| Compound | Functional | Remark | Formation energy [eV/atom] |
|---|---|---|---|
| amorphous Zn64Si31La5 oxynitride with 8% N | ML-r2SCAN | a learned potential made the glass | -2.24 |
| amorphous Al46La44Si10 oxide | ML-r2SCAN | a learned potential made the glass | -3.39 |